Estimated by a model fitted to DFT

estimated r²SCAN+rVV10 gives a Pd(001)/W$_5$Si$_3$(101) stack (remark: this method has passed no lab check, and failed one on pairs that react) an interfacial cleavage energy of 4.5 J/m2.
estimated r²SCAN+rVV10 predicts that R$\bar{3}$m KLaTe$_2$(11$\bar{2}$0)/Pnma LaAsTe(001) has a work of separation (WoS) of 0.7 J/m2.
estimated r²SCAN+rVV10 predicts that Fd-3m NdMg2(110) on Pnma IrSi(010) has a work of separation (WoS) of 3.3 J/m2.
estimated r²SCAN+rVV10 gives Fm$\bar{3}$m Rh$_2$P(110)/P6$_3$/mmc Re(10$\bar{1}$1) a work of separation (WoS) of 4.6 J/m2.
estimated r²SCAN+rVV10 gives P4/mmm FePd(101)/P6$_3$/mmc Ti$_2$AlN(0001) a work of separation (WoS) of 4.8 J/m2.
estimated r²SCAN+rVV10 predicts that P-6m2 MoP(0001) on Fm-3m K2PdCl6(111) (remark: this method failed a lab check: work of separation) has a work of separation (WoS) of 2.4 J/m2.
estimated r²SCAN+rVV10 predicts that P6/mmm YCu$_5$(10$\bar{1}$0)/Cmcm VB(010) has a work of separation (WoS) of 3.8 J/m2.
estimated r²SCAN+rVV10 predicts that P6$_3$/mmc Be(10$\bar{1}$1)/R$\bar{3}$m NaInSe$_2$(10$\bar{1}$4) (remark: this method failed a lab check: work of separation) has a work of separation (WoS) of 0.9 J/m2.
estimated r²SCAN+rVV10 gives I4/mmm Pt$_2$Si(100)/Fddd TiSi$_2$(111) a work of separation (WoS) of 2.9 J/m2.
estimated r²SCAN+rVV10 gives Pnma TiSi(110)/C2/c Pd$_5$B$_2$(100) a work of separation (WoS) of 3.2 J/m2.
estimated r²SCAN+rVV10 gives Pnnm NiSb$_2$(110)/R$\bar{3}$m MoB$_2$(01$\bar{1}$2) a work of separation (WoS) of 2.8 J/m2.
estimated r²SCAN+rVV10 predicts that Pnma IrGe(011)/P6$_3$/mmc Sr(10$\bar{1}$0) has a work of separation (WoS) of 2.5 J/m2.
estimated r²SCAN+rVV10 predicts that Ag (100) on a Cs2PtCl6 (100) substrate (remark: this method failed a lab check: work of separation) has a work of separation (WoS) of 0.3 J/m2.
estimated r²SCAN+rVV10 predicts that C2/m TaSb2(10-1) on Fm-3m Ir(100) has a work of separation (WoS) of 3.3 J/m2.
estimated r²SCAN+rVV10 predicts that Im-3m Ta(110) on Fm-3m Ag(111) has a work of separation (WoS) of 3.1 J/m2.
estimated r²SCAN+rVV10 predicts that Fm$\bar{3}$m LiH(100)/P$\bar{4}$m2 Si$_3$Ge(110) [diamond structure (100)] has a work of separation (WoS) of 0.8 J/m2.
estimated r²SCAN+rVV10 predicts that P$\bar{3}$m1 HfTe$_2$(0001)/Pbcn MgTe$_2$O$_5$(001) (remark: this method failed a lab check: work of separation) has a work of separation (WoS) of 0.2 J/m2.
estimated r²SCAN+rVV10 gives I$\bar{4}$2m V$_3$S(110)/I4/mcm Zr$_2$Si(001) a work of separation (WoS) of 3.4 J/m2.
estimated r²SCAN+rVV10 gives a W(110)/PbO(001) stack (remark: this method failed a lab check: a work of adhesion's change between two substrates) an interfacial cleavage energy of 0.9 J/m2.
estimated r²SCAN+rVV10 predicts that Pm$\bar{3}$n Mo$_3$Si(100)/C2/m TaTe$_2$(20$\bar{1}$) has a work of separation (WoS) of 1.7 J/m2.
estimated r²SCAN+rVV10 gives Pnma NiSi(001)/I4/mcm Zr$_2$Si(101) a work of separation (WoS) of 4 J/m2.
estimated r²SCAN+rVV10 gives Fm$\bar{3}$m Ag(100)/P6/mmm YB$_2$(11$\bar{2}$0) a work of separation (WoS) of 2 J/m2.
estimated r²SCAN+rVV10 gives P63/mmc Pt2B(0001) on Pnma SrCaSn(001) (remark: this method failed a lab check: work of separation) a work of separation (WoS) of 2.5 J/m2.
estimated r²SCAN+rVV10 predicts that Pm$\bar{3}$m BaMoO$_3$(100)/Cmcm CrB(010) has a work of separation (WoS) of 5.6 J/m2.
estimated r²SCAN+rVV10 predicts that P2$_1$/c NdS$_2$(100)/Pnma GeS(100) has a work of separation (WoS) of 0.5 J/m2.
estimated r²SCAN+rVV10 predicts that Fm$\bar{3}$m LiCl(100)/P$\bar{4}$3m Cu$_3$NbS$_4$(100) has a work of separation (WoS) of 0.4 J/m2.
estimated r²SCAN+rVV10 predicts that I4$_1$/amd Sn(110)/Pnma Ni$_2$Ge(101) has a work of separation (WoS) of 2.2 J/m2.
estimated r²SCAN+rVV10 predicts that Amm2 BaTiO$_3$(010)/Pm$\bar{3}$m RbCaF$_3$(110) has a work of separation (WoS) of 1.1 J/m2.
estimated r²SCAN+rVV10 predicts that Pm$\bar{3}$m SrMg(100)/Fm$\bar{3}$m CaF$_2$(110) (remark: this method failed a lab check: work of separation) has a work of separation (WoS) of 0.7 J/m2.
estimated r²SCAN+rVV10 gives I-42d AgGaS2(110) on R-3m CuCrO2(1-102) a work of separation (WoS) of 0.8 J/m2.
estimated r²SCAN+rVV10 predicts that P4$_2$/mnm CoGa$_3$(001)/Fm$\bar{3}$m TbTe(100) has a work of separation (WoS) of 1.6 J/m2.
estimated r²SCAN+rVV10 predicts that Cmcm DyCl$_3$(021)/Fm$\bar{3}$m Cs$_2$SnCl$_6$(110) has a work of separation (WoS) of 0.2 J/m2.